| Formula | Space group | System | Functional | Remark | Result |
|---|---|---|---|---|---|
| LiZn(100) on top of GeS2(001) | - | - | ML-r2SCAN+rVV10 with HSE06 band edges | this method failed a lab check | ΦBn 1.0 eV |
| ZrSiS(001) covered by LaTe(100) | - | - | ML-r2SCAN+rVV10 | this method failed a lab check | work of separation 1.0 J/m^2 |
| C10H10N4OS | P-1 | - | ML-r2SCAN+rVV10 | - | electron effective mass 6 m_e |
| BiFeOTe2 | P1 | - | ML-r2SCAN | without LO-TO splitting | ω_max(Γ) 494 cm⁻¹ |
| SrCaSbAs | P-62m | (10-12) facet | ML-r2SCAN+rVV10 | - | surface formation energy 0.8 J/m^2 |
| Im-3m W(110) on Fd-3m C(111), fit 4 | - | - | ML-r2SCAN+rVV10 with HSE06 band edges | this method failed a lab check | ΦBn 4.3 eV |
| amorphous Hf60Al18Fe18La4 oxide | - | - | ML-r2SCAN | a learned potential made the glass | static dielectric constant 17 |
| C2/m TaSb2(10-1) on P21/c As2Se3(010) | - | - | ML-r2SCAN+rVV10 | this method failed a lab check | work of separation 0.3 J/m^2 |